# Estimates from a network trained on simulations for possibly hypothetical materials (not first-principles results)

ML-DFT (r2SCAN) run on Zr3Au4 [R-3], Au_Zr–Zr_Au double antisite, charge: 0 finished: antisite pair formation energy (nearby sites) = 1.50 eV